Rough figures, taken from calculations and perturbed at random.

In the case of an In2Se3-tet/arsenene van der Waals heterostructure (remark: this method failed a lab check: barrier for holes), the hole barrier from the lower sheet into the upper from approximate r²SCAN+rVV10 with HSE06 band edges is -0.30 eV.
Q: What is the approximate r²SCAN (Ansatz, on a learned potential's structure, mesh ang: 24) segregation energy per defect for a 3-fold supercell of the Σ3(112) tungsten grain boundary with hydrogen in interstice 1 and silicon replacing the host atom at the spacious site? A: about -0.37 eV.
Using approximate r²SCAN, we find that the solute-vacancy binding energy (positive if they attract) for V$_{W}$-mediated Au$_{W}$ diffusion in wolfram (Im$\bar{3}$m, bcc) is about 0.96 eV.
Q: What is the approximate HSE06+SOC hole barrier from the first layer into the second for the interface of In$_{0.6875}$Al$_{0.25}$Ga$_{0.0625}$P with Ge$_{0.875}$Si$_{0.125}$, pseudomorphic on Ge(110)? A: about -0.9 eV.
The approximate r²SCAN+rVV10 with HSE06 band edges functional places the valence offset (film less substrate) for the rhombohedral RbPrSe$_{2}$ (10$\bar{1}$4)/hexagonal MoTe$_{2}$ (0001) heterointerface (remark: 4f levels left out) at about 0.67 eV.
With approximate r²SCAN, the top of the highest hop in which the guest moves for Cl migration by the vacancy mechanism in SrTiO3 (I4/mcm, tetragonal, on O's site, paired with a vacancy of O, charge +3) (remark: The guest and the vacancy have formal charges of one sign, so they may repel, and be kept together only by the definition) is about 0.6 eV.
With exchange and correlation described by approximate r²SCAN+rVV10 with HSE06 band edges, the valence offset (film less substrate) for the tetragonal AgGaS$_{2}$ (101)/tetragonal SrS$_{2}$ (112) heterointerface is about -0.15 eV.
As for the (S$_{C}$–B$_{C}$) defect complex in 4H-carborundum (P6$_{3}$mc), the lowest energy found relative to the nearest pair (charge +1, 4.36 Å apart) with approximate r²SCAN comes out at 0.4 eV.
As for the hexagonal BaAgP (10$\bar{1}$0)/orthorhombic BaZnOS (010) heterointerface, the valence offset (film less substrate) with approximate r²SCAN+rVV10 with HSE06 band edges comes out at 2.66 eV.
For a system consisting of the tetragonal BaCu$_{2}$O$_{2}$ (001)/cubic Na$_{2}$Se (111) heterointerface, the approximate r²SCAN+rVV10 with HSE06 band edges valence offset (film less substrate) is about 0.94 eV.
For the (Sn$_{Ga}$–C$_{O}$) defect complex in monoclinic gallium sesquioxide, the approximate r²SCAN binding energy (positive if they attract) (C_O(-2) + Sn_Ga(+1) → C_O–Sn_Ga(-1)) is about 1.5 eV.
At the approximate HSE06+SOC level, the hole barrier from the first layer into the second for the interface of Cd$_{0.75}$Mg$_{0.25}$Se$_{0.6875}$Te$_{0.3125}$ with GaSb, pseudomorphic on GaSb(110) is about -1.11 eV.
Our approximate r²SCAN (VASP, relaxed) estimate of the shift of the electron barrier for the P-for-Si substitution at plane 2, site 1 (4-fold coordinated by Si) in a-Co$_{0.50}$Si$_{0.50}$-on-Si contact sample 2 is -0.42 eV.
Modelling the (V$_{Ga}$–N$_{As}$) defect complex in cubic gallium monoarsenide (remark: v_Ga can rearrange into a lower defect) with approximate HSE, one finds that the binding energy (positive if they attract) (between neutral defects) is 0.6 eV.
The value we adopt for the approximate r²SCAN+rVV10 with HSE06 band edges electron barrier of Pm-3m HoHg(110) on R-3m Ca2PI(10-14) (remark: this method failed a lab check: a barrier's change between two metals on one substrate; 4f levels left out) is 0.30 eV.
The segregation energy from the bulk obtained with approximate HSE06+SOC for substitutional S on Ge site 7 (3 Ti, 1 Ge and 2 Si neighbors) in plane 1 of the amorphous Ti$_{0.50}$(Si,Ge)0.50/Si$_{0.5}$Ge$_{0.5}$ contact (wide sample 2) is -2.2 eV.
Result for the (V$_{As}$–Se$_{As}$) defect complex in zinc blende gallium monoarsenide (F$\bar{4}$3m) (remark: Se_As–v_As(-2) can rearrange into a lower defect; Se_As–v_As can rearrange into a lower defect), approximate HSE level, metastable transition level above valence band (-1/-2): about 2.01 eV.
Modelling zircon-type TbAsO$_{4}$ (100)/tetragonal La$_{2}$O$_{2}$Te (101) with approximate r²SCAN+rVV10, one finds that the work of separation is 0.8 J/m².
